Compound & Symmetry & Case & Theory & Change of the net moment by a vacancy [μB] \\
\hline
ordered Ge0.5Sn0.5Al & P63/mmc, No. 194 & neutral vacant germanium site & ML-r2SCAN meta-GGA & -0.004 \\
LuYN2 & Pnma, No. 62 & neutral vacant nitrogen site & ML-r2SCAN meta-GGA & -0.004 \\